Properties predicted by machine learning for real and hypothetical materials (not simulated directly):

* interface between a-Nd2O3 and monolayer MoTe2: ML-r²SCAN with hybrid band edges (remark: a learned potential made the glass; this method failed a lab check; 4f levels left out) electron barrier 2.83 eV
* interface between a-Si0.6Nb0.4O2.2 and 4H-SiC: ML-r²SCAN with hybrid band edges (remark: a learned potential made the glass; this method failed a lab check) electron barrier 0.69 eV
* interface between a-Mg0.7Ta0.3O1.45 and 4H-SiC: ML-r²SCAN with hybrid band edges (remark: a learned potential made the glass; this method failed a lab check) electron barrier 0.51 eV
* amorphous Si0.8Al0.2O1.9 on GaSb: ML-r²SCAN with hybrid band edges (remark: a learned potential made the glass; this method failed a lab check) electron barrier 3.82 eV
* interface between a-Ti0.5Nd0.5O1.07N0.46 and Ge: ML-r²SCAN with hybrid band edges (remark: a learned potential made the glass; this method failed a lab check; 4f levels left out) electron barrier 1.65 eV
* amorphous Al0.6Mg0.4O0.95N0.24 on monolayer MoTe2: ML-r²SCAN with hybrid band edges (remark: a learned potential made the glass; this method failed a lab check) electron barrier 1.90 eV
* interface between a-Ga0.5P0.5O1.22N0.52 and SiGe: ML-r²SCAN with hybrid band edges (remark: a learned potential made the glass; this method failed a lab check) electron barrier 1.93 eV
* amorphous La0.6Dy0.4S1.5 on GaN: ML-r²SCAN with hybrid band edges (remark: a learned potential made the glass; this method failed a lab check; 4f levels left out) electron barrier 0.92 eV